Estimated by a model fitted to DFT

We ran ML-predicted HSE06 hybrid DFT on the aluminum–selenium complex (Al(Ga)–Se(N)) in α-GaN and found that its pair binding energy (E_F at midgap, energy cost of separating the pair) is -0.09 eV. We ran ML-predicted HSE06 hybrid DFT on the hafnium–iron complex (Hf(B)–Feᵢ) in h-BN (remark: shallow levels aren't counted) and found that its (-/0) thermodynamic transition level above the valence band edge is 3.99 eV. When silicon-vacancy-assisted migration of silicon-site oxygen in NiSi₂ (Fm3̄m, #225) (fluorite-type) is calculated with estimated r2SCAN meta-GGA, the migration barrier is 1.79 eV. When Sr on Si's site next to interstitial N in ZrSiO4 (I41/amd) is calculated with ML-HSE06 hybrid DFT, the pair binding energy ((Sr(Si)-Nᵢ)′ from Sr(Si)′′ + Nᵢ•, energy cost of separating the pair) is 1.89 eV. When C on Si's site next to Sr on Si's site in α-quartz SiO2 (P3221) is calculated with ML-predicted HSE06 hybrid DFT, the pair binding energy ((C(Si)-Sr(Si))′ from C(Si)× + Sr(Si)′, energy cost of separating the pair) is 1.73 eV. We ran estimated HSE06 hybrid DFT on the nitrogen–cobalt complex (N(O)–Coᵢ) in baddeleyite-type HfO₂ and found that its pair binding energy ((N(O)-Coᵢ)× from N(O)′ + Coᵢ•, energy cost of separating the pair) is 0.62 eV. When the beryllium–gallium complex (Be(In)–Ga(In)) in bixbyite In₂O₃ (Ia3̄, #206) is calculated with estimated HSE06 hybrid DFT, the pair binding energy ((Be(In)-Ga(In))× from Be(In)× + Ga(In)×, energy cost of separating the pair) is 0.12 eV. When the fluorine–vacancy complex (F(C)–V(C)) in 3C-SiC is calculated with ML-estimated HSE06 hybrid DFT, the pair binding energy (E_F at midgap, energy cost of separating the pair) is 0.32 eV. When the manganese–copper complex (Mn(Zr)–Cuᵢ) in ordered Hf₀.₅Zr₀.₅O₂ (Pc, #7) (long-range-ordered alloy) is calculated with surrogate HSE06 hybrid DFT, the pair binding energy ((Mn(Zr)-Cuᵢ)• from Mn(Zr)′ + Cuᵢ••, energy cost of separating the pair) is 1.12 eV. We ran ML-r2SCAN meta-GGA on tellurium-vacancy-assisted migration of tellurium-site sulfur in ZnTe (F4̄3m, #216) (zinc-blende, doubly positive) and found that its migration barrier is 1.43 eV. When the hafnium–selenium complex (Hf(La)–Se(O)) in hexagonal La₂O₃ (P3̄m1, #164) is calculated with estimated HSE06 hybrid DFT, the pair binding energy (E_F at midgap, energy cost of separating the pair) is 0.67 eV. When interstitial F next to interstitial H in diamond cubic Si (Fd-3m) is calculated with ML-estimated HSE06 hybrid DFT, the pair binding energy (neutral defects, energy cost of separating the pair) is 2.07 eV. We ran ML-estimated HSE06 hybrid DFT on the rhenium–hydrogen complex (Re(In)–Hᵢ) in cubic InP (F4̄3m, #216) (remark: shallow levels aren't counted) and found that its (2+/3+) thermodynamic transition level above the valence band edge is 0.17 eV. When the carbon–nitrogen complex (C(Al)–Nᵢ) in wurtzite AlN is calculated with surrogate HSE06 hybrid DFT, the pair binding energy (neutral defects, energy cost of separating the pair) is 4.89 eV. We ran surrogate r2SCAN meta-GGA on zinc-vacancy-assisted migration of zinc-site lanthanum in ZnO (P6₃mc, #186) (wurtzite, singly negative) and found that its migration barrier is 1.58 eV. We ran ML-predicted HSE06 hybrid DFT on the silicon–zirconium complex (Si(Ge)–Zr(Ge)) in alpha-Ge and found that its pair binding energy ((Si(Ge)-Zr(Ge))× from Si(Ge)× + Zr(Ge)×, energy cost of separating the pair) is 0.02 eV. When S on F's site next to Sc on Ca's site in CaF2 (Fm-3m) is calculated with ML-HSE06 hybrid DFT, the pair binding energy ((S(F)-Sc(Ca))•• from S(F)• + Sc(Ca)•, energy cost of separating the pair) is 0.02 eV. We ran ML-r2SCAN meta-GGA on As migration by the vacancy mechanism in TaC (Fm-3m) (rock-salt, on C's site, paired with a vacancy of C) and found that its migration barrier is 4.12 eV. When the bromine–lanthanum complex (Br(O)–La(Sn)) in cassiterite (SnO₂) is calculated with ML-estimated HSE06 hybrid DFT, the pair binding energy ((Br(O)-La(Sn))•••• from Br(O)••• + La(Sn)•, energy cost of separating the pair) is 1.51 eV. We ran surrogate HSE06 hybrid DFT on the vacancy–nitrogen complex (V(O)–Nᵢ) in β-Ga₂O₃ and found that its pair binding energy (E_F at the CBM, energy cost of separating the pair) is 1.18 eV. We ran surrogate HSE06 hybrid DFT on the magnesium–potassium complex (Mg(Sn)–Kᵢ) in α-SnO and found that its pair binding energy ((Mg(Sn)-Kᵢ)′ from Mg(Sn)′′ + Kᵢ•, energy cost of separating the pair) is 0.69 eV. When the molybdenum–hydrogen complex (Mo(Zn)–Hᵢ) in cubic ZnSe is calculated with ML-HSE06 hybrid DFT (remark: shallow levels aren't counted), the (0/+) thermodynamic transition level above the valence band edge is 1.58 eV. When W on Zr's site next to interstitial N in monoclinic ZrO2 (P21/c) is calculated with surrogate HSE06 hybrid DFT (remark: shallow levels aren't counted), the (2-/-) thermodynamic transition level above the valence band edge is 4.22 eV. When the potassium–hydrogen complex (K(Si)–Hᵢ) in sinoite (Si₂N₂O) is calculated with ML-HSE06 hybrid DFT, the pair binding energy ((K(Si)-Hᵢ)′′ from K(Si)′′′ + Hᵢ•, energy cost of separating the pair) is 3.91 eV.